CaSnF6 (space group R-3) by ML-r2SCAN+rVV10, without spin-orbit coupling, over all directions → electron effective mass 0.7 m_e
Tb2MgV2GaCoO11 (space group P3m1) by ML-r2SCAN+U → electron effective mass 5 m_e
Sr3La6GeO10 (space group Imma) by ML-r2SCAN+rVV10 → electron effective mass 0.6 m_e
Ta2Ir2GaAs (space group I-42d) by ML-r²SCAN → electron effective mass 0.3 m_e
Si4Ni2SnGeO12 (space group Cmc21) by ML-r2SCAN+U → electron effective mass 10 m_e
Tl2(OH)I (space group P21/m) by ML-r2SCAN+rVV10 → electron effective mass 0.3 m_e
PuNp2As16S23 (space group Immm) by ML-r²SCAN → electron effective mass 13 m_e
RbAuBr2Cl (space group P3) by ML-r2SCAN+rVV10 → electron effective mass 0.23 m_e
Rb3Bi2BS6 (space group C2/m) by ML-r2SCAN+rVV10 → electron effective mass 0.6 m_e
BeSbF7 (space group P21/c) by ML-r²SCAN → electron effective mass 1.1 m_e
GeAs2Te2Se2 (space group R-3m) by ML-r²SCAN → electron effective mass 0.14 m_e
Sn2O(PO4)2·H2O (space group P21) by ML-r²SCAN → electron effective mass 0.5 m_e
KInZrS4 (space group Pm) by ML-r²SCAN → electron effective mass 0.7 m_e
ordered Sn0.75Ge0.25Se (space group Pmn21) by ML-r2SCAN+rVV10 → electron effective mass 0.28 m_e
Mo3(PO4)4 (space group P21/c) by ML-r2SCAN+U → electron effective mass 15 m_e
K2SrBe2F8 (space group P63/mcm) by ML-r²SCAN → electron effective mass 0.6 m_e
MgSnAuO4 (space group P1) by ML-r2SCAN+U → electron effective mass 2.2 m_e
K2MgSiO4 (space group Pca21) by ML-r2SCAN+rVV10 → electron effective mass 0.5 m_e
BaIn2Se4 (space group I422) by ML-r2SCAN+rVV10 → electron effective mass 0.3 m_e
MgCoF4 (space group I-42m) by ML-r2SCAN+U → electron effective mass 30 m_e
CsScGeI6 (space group P3m1) by ML-r2SCAN+rVV10 → electron effective mass 4 m_e
Bi2Cr5O18 (space group P1) by ML-r2SCAN+rVV10 → electron effective mass 7 m_e
Y3Si3O10F (space group P1) by ML-r²SCAN → electron effective mass 0.6 m_e
MgTeO4 (space group Imma) by ML-r2SCAN+U → electron effective mass 0.4 m_e
C16H6Se8Pb2 (space group P21/m) by ML-r2SCAN+rVV10 → electron effective mass 0.7 m_e
K3Hg2ScSe6 (space group P1) by ML-r2SCAN+rVV10 → electron effective mass 0.8 m_e
BiScGeO5 (space group C2/c) by ML-r²SCAN → electron effective mass 1.1 m_e
Ni2HfZrS6 (space group P312) by ML-r2SCAN, over all directions → electron effective mass 1.2 m_e
CsPaTeO6 (space group Imma) by ML-r²SCAN → electron effective mass 1.3 m_e
SrAl2Si3S10 (space group P4/mcc) by ML-r²SCAN → electron effective mass 0.9 m_e
Cu7ZnCr8O32 (space group P-1) by ML-r2SCAN+U → electron effective mass 13 m_e
C2H4CdCl2N4 (space group P21/c) by ML-r2SCAN+rVV10 → electron effective mass 1.2 m_e